# Surrogate-model predictions for possibly hypothetical materials

We ran ML-r2SCAN+rVV10 on Si68H32 glass (at.%, mass density 2.090 g cm⁻³) (remark: a learned potential made the glass) and found that its formation energy relative to the pure elements is 0.22 eV atom⁻¹.
We ran ML-r2SCAN on N12PtF10 (No. 4) and found that its formation energy from the elements is -0.58 eV atom⁻¹.